Surrogate-model predictions

Q: What does ML-predicted r²SCAN+rVV10 give for Pm-3m Sr3SnO(100) on Fm-3m BaF2(111) (remark: this method failed a lab check: work of separation)?
A: The work of separation is 0.7 J/m².

Task: estimate the ML-predicted r²SCAN+rVV10 result for Os(0001) on a SnO2(110) substrate (remark: this method failed a lab check: work of separation).
Answer: work of separation 1.98 J/m²

Q: What does ML-predicted r²SCAN+rVV10 give for Fm-3m YH2(111) on P63/mmc Cd(10-11)?
A: The work of separation is 1.37 J/m².

Q: What does ML-predicted r²SCAN+rVV10 give for a Pd(001)/cuprite-structured Cu2O(111) stack (remark: this method failed a lab check: a work of adhesion's change between two substrates)?
A: The work of separation is 2.25 J/m².

Q: What does ML-predicted r²SCAN+rVV10 give for Ni3C(11-23) on a LaSn3(100) substrate?
A: The work of separation is 2.72 J/m².

Q: What does ML-predicted r²SCAN+rVV10 give for TaN(10-10) [P-6m2] on a TaC(100) substrate?
A: The work of separation is 1.31 J/m².

Q: What does ML-predicted r²SCAN+rVV10 give for ZrTe(10-10) on a LaOF(100) substrate (remark: this method failed a lab check: work of separation)?
A: The work of separation is 0.45 J/m².

Task: estimate the ML-predicted r²SCAN+rVV10 result for IrO2(100) on a Ti2C(110) substrate.
Answer: work of separation 6.86 J/m²